Calculated results with some random noise added

Compound & Symmetry & System & Theory & Remark & Result \\
\hline
4H-silicon carbide & P6$_{3}$mc, no. 186 & substitutional S impurity at the C site adjacent to O at an interstitial site & approximate HSE & S_C–O_i(+2) is lower with its parts further apart & complex binding energy (energy released on pairing) for (S$_{\mathrm{C}}$–O$_{\mathrm{i}}$)[2+] formed from S$_{\mathrm{C}}$[2+] + O$_{\mathrm{i}}$[0] 0.16 eV \\
monoclinic hafnium oxide & P2$_{1}$/c, no. 14 & substitutional Al impurity at the Hf site adjacent to H at an interstitial site & approximate HSE & - & complex binding energy (energy released on pairing) for (Al$_{\mathrm{Hf}}$–H$_{\mathrm{i}}$)[+] formed from Al$_{\mathrm{Hf}}$[0] + H$_{\mathrm{i}}$[+] 0.21 eV \\
wurtzite aluminum nitride & - & substitutional Ga impurity at the Al site adjacent to a substitutional Ti impurity at the Al site & approximate HSE & - & complex binding energy (energy released on pairing) for (Ga$_{\mathrm{Al}}$–Ti$_{\mathrm{Al}}$)[-] formed from Ga$_{\mathrm{Al}}$[0] + Ti$_{\mathrm{Al}}$[-] 0.11 eV \\
zinc blende indium phosphide & F$\bar{4}$3m, no. 216 & substitutional Mg impurity at the In site adjacent to a substitutional N impurity at the P site & approximate HSE & - & complex binding energy (energy released on pairing) for neutral pair from neutral constituents 0.28 eV \\